Estimates, from a fitted model

# ML-estimated bulk modulus K [GPa]; ML-estimated fusion temperature [K]
CaGdTaB2O8: 140 1888
KCs2AlF6: 35 1131
BaCe0.94Y0.06O2.925: 110 2199
Rb5CoO4 (P42/nmc): 29 1002
Sr0.91Ca0.09TiO3: 170 2196
RuAu4: 180 1239
GdFe0.01Pd2.99B0.35: 150 1605
CaCl6: 10 361
MgPbO3: 140 1658
Cs5Ba2O7: 33 1061
Bi(AsO2)3: 34 805
H4NiBr3N: 19 580
RbBaF4: 35 853
Nb0.83Rh0.17: 200 2028
Co(BrO3)2: 24 583
Ca0.081Mg0.069Fe2.925Te0.6Ga1.9Se2.4O12: 74 1149
NiAuF5: 29 805
Cd2N6: 39 659
MnAlGe2 (Fm-3m): 100 1039
Nb9Co: 190 1987
Ag0.99Cu0.01: 100 1214
Gd2Pb2S7: 58 1319
Sb2AsO5: 26 851
K3TaSe4: 16 1064
NaInSi3O8: 76 1581
Rb3SnCl5: 14 731
Ca2Ru3: 110 1474
YRh2GeC: 170 1710
Ba0.92Ni4Sb4.76Sn7.24: 80 1059
NiIn2O4: 180 2030
Ta3Te4: 56 1667
Ba3CdTe4: 33 1547